Output of a DFT surrogate for materials that may not exist (not calculations)

When the In0.25Ga0.75As0.375P0.625/In0.0625Al0.9375As0.5Sb0.5 heterojunction, (001) orientation, at the in-plane lattice constant of GaAs is calculated with ML-HSE06 + spin-orbit coupling (remark: this method failed a lab check), the hole barrier from the first layer into the second is -0.5 eV. We ran ML-HSE06 + spin-orbit coupling on the In0.3125Al0.625Ga0.0625P/Ge heterojunction, (110) orientation, at the in-plane lattice constant of Si0.5Ge0.5 (remark: this method failed a lab check) and found that its hole barrier from the first layer into the second is -1.5 eV. We ran ML-HSE06 + spin-orbit coupling on the Si0.09375Ge0.90625/Si0.6875Ge0.1875Sn0.125 heterojunction, (001) orientation, at the in-plane lattice constant of InP (remark: this method failed a lab check) and found that its hole barrier from the first layer into the second is 0.3 eV. We ran ML-HSE06 + spin-orbit coupling on the Al0.125Ga0.875As0.375P0.625/AlAs0.5P0.5 heterojunction, (110) orientation, at the in-plane lattice constant of Ge (remark: this method failed a lab check) and found that its hole barrier from the first layer into the second is 0.5 eV. When Al0.3125Ga0.6875As/Al0.4375Ga0.5625As0.6875P0.3125 on GaAs(001) is calculated with ML-HSE06 + spin-orbit coupling (remark: this method failed a lab check), the hole barrier from the first layer into the second is 0.2 eV. We ran ML-HSE06 + spin-orbit coupling on In0.8125Ga0.1875As/AlSb on AlAs0.6875Sb0.3125(001) (remark: this method failed a lab check) and found that its hole barrier from the first layer into the second is -0.4 eV. We ran ML-HSE06 + spin-orbit coupling on CdS0.375Se0.625/In0.6875Al0.3125P on InP(001) (remark: this method failed a lab check) and found that its hole barrier from the first layer into the second is -0.4 eV. We ran ML-HSE06 + spin-orbit coupling on the In0.5Ga0.5P/In0.3125Al0.6875As0.75P0.25 heterojunction, (110) orientation, at the in-plane lattice constant of In0.625Al0.375As (remark: this method failed a lab check) and found that its hole barrier from the first layer into the second is 0.0 eV.